The numbers that follow are not calculations or measurements: all are machine-learned estimates of what the specified method would give. Some random noise has been added.

The table lists the ML-predicted HSE06 pair binding energy (neutral charge states, negative if unbound) for the 1NN complex of P occupying one O site with Cl at an interstitial site in rutile GeO2 as 2.3 eV.
For a system consisting of a defect pair in litharge-type SnO with Si on the O sublattice next to interstitial Cu, the ML-predicted HSE06 binding energy (drop in energy from two distant neutral defects to one neutral pair) is about 0.13 eV.
For Au at an interstitial site as a nearest neighbour of Ag at an interstitial site in SrTiO3 (I4/mcm), the pair binding energy (energy of the isolated neutral defects minus that of the neutral pair) expected from ML-predicted HSE06 is about 1.85 eV.
With ML-predicted HSE06, the binding energy for a single S interstitial paired with an extra vanadium atom between lattice sites at nearest-neighbour distance in ZnTe (F-43m) (remark: all defects neutral) is about 2.35 eV.
With exchange and correlation described by ML-predicted HSE06, the defect-pair binding energy (all species neutral, positive for attraction) for the C_P substitutional defect and a single F atom replacing P side by side in InP is 1.4 eV.
Q: What is the ML-predicted HSE06 neutral complex binding energy for one Br atom in place of a host O atom adjacent to an extra Cr atom between lattice sites in HfZrO4? A: -0.4 eV.
The value we adopt for the ML-predicted HSE06 binding energy (separated minus paired, all defects neutral) of a single Zr interstitial and Zr at an interstitial site side by side in bulk hexagonal BN is 2.1 eV.
The ML-predicted HSE06 data give the neutral-pair binding energy for a defect pair in SrTiO3 (I4/mcm) with an interstitial C atom next to substitutional Fe on the Ti site as 2.58 eV.
For the binding energy (energy released when two neutral defects form a neutral pair) for a single vanadium interstitial adjacent to Sr at a site normally held by Be in BeO (P63mc), the ML-predicted HSE06 value is about 0.2 eV.
Evaluating the neutral-pair binding energy (positive when the pair is more stable than its separate neutral parts) for the first-neighbour pair formed by one Co atom in an interstitial position and F occupying one O site in CeO2 with ML-predicted HSE06 gives about 0.6 eV.
With the ML-predicted HSE06 functional, the pairwise binding energy for Sb on the Ga sublattice as a nearest neighbour of Pt at an interstitial site in GaAs (F-43m) (remark: all defects neutral) works out to 0.91 eV.
The short answer is that the ML-predicted HSE06 binding energy (neutral pair relative to its separate neutral parts, positive if bound) for a vacant Mo site directly beside As substituting for Te in monolayer MoTe2 is 0.32 eV.
